Machine-learning estimates, not calculations

Formula, Functional, Remark, Work of separation (WoS) [J m⁻²]
I4/mcm Zr2Si(101) on P63/mmc TiSe(10-10), ML-predicted r2SCAN+rVV10, -, 1.8
Cu2O (110)/ScNiBi (110) junction, ML-predicted r2SCAN+rVV10, -, 2.2
P6/mmm ZrB2(0001) on Fdd2 PdF4(110), ML-predicted r2SCAN+rVV10, this method failed a lab check: work of separation, 9.4
CaCd2P2 (10-11)/Ba2CaWO6 (110) junction, ML-predicted r2SCAN+rVV10, -, 0.9
Pm-3m BaMoO3(110) on Fm-3m NaCl(100), ML-predicted r2SCAN+rVV10, this method failed a lab check: work of separation, 0.5
Ta2AlC (0001)/Yb3Si5 (10-11) junction, ML-predicted r2SCAN+rVV10, -, 3.7
BeTe (100)/AlAs (100) junction, ML-predicted r2SCAN+rVV10, -, 2
LaGa2 (10-11)/KDyS2 (10-14) junction, ML-predicted r2SCAN+rVV10, this method failed a lab check: work of separation, 0.9